These calculated values have been blurred a little, so none is exact.

If you need the (−2/0) level relative to the valence band maximum for the (La_Zr + La_Zr) complex in ordered Hf0.5Zr0.5O2 (Pc, ordered alloy) (remark: La_Zr–La_Zr(0) has rearranged away from the named sites; the host may rearrange around La_Zr–La_Zr(0)), approximate r2SCAN meta-GGA gives about 0.1 eV.
In this work, the valence band offset (bottom layer relative to the top layer) for the WSSe/PtSeTe vdW heterojunction (remark: this method failed a lab check: barrier for holes) at the approximate r2SCAN+rVV10 with HSE06 band edges level is about 0.28 eV.
Here the pairing energy for neutral pair from neutral constituents (isolated defects minus complex) for the (Sn_Si + Sn_Si) complex in low quartz (O2Si) is given by approximate HSE06 hybrid DFT as -0.5 eV.
The approximate r2SCAN meta-GGA value of the migration barrier in the (1 0 0) plane for Al diffusing interstitially in monoclinic HfO2 (triply positive) is about 2.07 eV.
The approximate HSE06 hybrid DFT number for the (−2/0) level relative to the valence band maximum of Ge on Al's site next to Si on Al's site in α-Al2O3 (R-3c) is 7.0 eV.
In approximate r2SCAN with HSE06 band edges, the p-type SBH associated with Rh2Si deposited on Si(111) is about -0.16 eV.
Going by approximate r2SCAN meta-GGA, the ΔG_seg (bulk → GB) for Co with Tl in solid solution (700 K) should be -1.4 eV.
Method: approximate r2SCAN+rVV10 with HSE06 band edges; property: conduction band offset (film relative to the substrate); structure: Pbcm PbO(100) with a F-43m BAs(110) overlayer; value: about -1.09 eV.
Approximate HSE06 hybrid DFT (−1/0) level relative to the valence band maximum for O_P in zinc-blende InP (remark: at or just beyond a band edge in HSE06): 1.42 eV.
Q: What is the approximate r2SCAN meta-GGA lowest energy found at a separation of 4.91 Å relative to the nearest-neighbor pair (charge state -2) for the (N_O + Y_Zr) complex in zircon (O4SiZr)? A: about -0.67 eV.
Within approximate r2SCAN meta-GGA, the energy with respect to the main interfacial site when replacing Si in the first atomic layer of silicon for the Si0.75Ge0.25/Si(001) heterojunction with In on an interfacial Ge or Si site (1.69×10¹⁴/cm²) (remark: the alloy is an ordered stand-in) comes to about 0.14 eV.
The (−2/−1) level relative to the valence band maximum for the (Be_Al + Zr_Al) complex in w-AlN (remark: at or just beyond a band edge in HSE06), according to approximate HSE06 hybrid DFT, is about 5.52 eV.
Q: What is the approximate HSE06 hybrid DFT (−4/−3) level relative to the valence band maximum for the (C_Al + Si_Al) complex in corundum (Al2O3) (remark: C_Al–Si_Al(-3) has rearranged away from the named sites; the host may rearrange around C_Al–Si_Al(-3); C_Al–Si_Al(-4) can rearrange into a lower defect; C_Al–Si_Al(-4) has rearranged away from the named sites; the host may rearrange around C_Al–Si_Al(-4); C_Al–Si_Al(-4) may not be converged)? A: 7.09 eV.
The approximate r2SCAN+rVV10 with HSE06 band edges functional places the n-type SBH for TiAl(101) bonded to Sr-terminated SrHfO3(101) at 1.94 eV.
What does approximate r2SCAN meta-GGA give for the (+2/+3) level relative to the valence band maximum of Si on N's site next to Ti on Si's site in β-Si3N4 (P63/m)? 0.9 eV.
According to approximate r2SCAN meta-GGA, the energy change on moving the impurity from bulk silicon to the interface for F as an interstitial at the interface of GaP on Si(001) (1.69×10¹⁴ per cm²) equals about -0.5 eV.
In the approximate r2SCAN+rVV10 with HSE06 band edges description of Pn-3m SiC2N4(100) with an I41/a ZrGeO4(001) overlayer, the conduction band offset (film relative to the substrate) is -0.84 eV.
